Predictions of a model fitted to DFT for known or invented materials (not simulated directly)

When BaAu2SnSe4 (C222_1) is calculated with ML-r2SCAN meta-GGA, the optical permittivity ε_opt is 7.67.
When P-1 Te3SeO8(001) on Pna21 LiB3O5(100) is calculated with ML-r2SCAN+rVV10 (remark: this method failed a lab check), the ideal work of separation is 0.47 J/m2.